Machine-learning estimates for materials that may not exist

RaTa2O6 (space group Pbam), (100) surface, from the bulk band edges; ML-r²SCAN; valence band maximum below the vacuum level 6.2 eV
amorphous S-Ge-Sb (24 at.% Ge and 16 at.% Sb, balance S); an ML model of a learned potential; mass per unit volume 3.4 g/cc